Estimates, from a fitted model

Columns: ML-estimated Debye temperature Θ_D [K]; ML-estimated melting point [K]; ML-estimated enthalpy of formation [eV/atom]; ML-estimated average volume per atom [Å³]
Ti0.794Al1.168W0.0357Mo0.0023: 548 1700 -0.41 16.1
osmium trioxide: 381 1500 -0.96 12.6
LaAl2Sn2: 257 1200 -0.49 26
FeH8MoO8: 372 600 -1.27 9.4
LaMn2Al20: 464 1200 -0.18 16.8
P0.8As0.2: 290 890 -0.04 20
ErAl0.3Co1.7Ge2: 361 1600 -0.61 16.0
CeRuGe3 (P63/mmc): 274 1500 -0.65 19.2
BiC2OP9H6S0.9W0.1: 232 590 -0.16 16.8
CuZn2Ga0.1In0.9Se4: 251 1400 -0.68 23
La4NiRu: 162 930 -0.27 28
MgSi2(InO4)2: 535 1900 -2.68 11.3
Ba11Sr2F26: 292 1500 -4.18 19.0
Lu9Mn10Nb10: 254 1600 -0.07 18.9
VNiFe2: 448 1500 -0.11 11.7
ZnSiSb2: 280 940 -0.06 27